Estimates, from a fitted model

# ML-estimated θ_D [K]; ML-estimated room-temperature thermal conductivity [W/m·K]
Ba3NaZr2O9: 418 2.17
Ho0.9Hf0.1CuAs2 [P4/nmm]: 251 14.1
Ca2Re2O7: 475 4.02
Zr3Bi: 183 6.5
K0.7125Cs0.2375Ni1.86Se2: 187 2.58
Li2Rh3Si: 398 62
Pr6BrN3O4: 305 2.31
Ge2SiSb3: 229 7.5
VRuMnSi: 566 16.0
LaRhSn5: 231 14.5
Sr0.1Ba0.9Ca4Cu2N4: 353 2.27
ErCo3Al9: 525 18.7
FeGe3Pr: 302 11.1
CuIn0.9Ag0.1: 249 63
Al2Zn3Ge6S18 [P6/mcc, #192]: 294 1.52
K2GeBr6: 144 0.61
EuGe2Pt: 231 9.5
Cs6Gd3NbCu3Se13: 157 0.60
BaRh13: 387 44.7
Eu7Ni3: 150 1.85
La6FeTe2: 167 0.96
Sr0.96Te0.04Co1.86As2: 263 12.2
Gd0.32Y0.68Ni3: 341 16.2
Nb2.23Ge1.77: 422 9.7